Q: What does ML-r2SCAN give for a dilute Nb solute in Ti (P63/mmc)?
A: The heat of solution from its element is 0.4 eV.